Estimated by a model fitted to DFT

Calculations on CuAl₂(101)/ScAs(100) with surrogate r2SCAN+rVV10 yield a work of separation of 1.28 J/m².
With surrogate r2SCAN+rVV10, we obtain for P63/mmc Ti2InN(0001) on I4/mcm Zr2Si(211) a work of separation of 3.98 J/m².
With surrogate r2SCAN+rVV10, we obtain for SmRh(111)/Ba₃In₂O₆(001) (remark: this method failed a lab check: work of separation) a work of separation of 1.95 J/m².
With surrogate r2SCAN+rVV10, we obtain for P4/nmm InBi(102) on Pnma SrZnO2(100) (remark: this method failed a lab check: work of separation) a work of separation of 0.77 J/m².